Machine-learning estimates for real and hypothetical materials.

When Hf₂TiO₆ [P2₁/c] is calculated with ML-r2SCAN+rVV10, the effective mass of electrons is 4.3 m_e.
We ran ML-r2SCAN+rVV10 with HSE06 band edges on the α-BaCu₂Se₂(101)/cubic PbTe(110) interface and found that its barrier height for holes going from BaCu₂Se₂ to PbTe is 0.05 eV.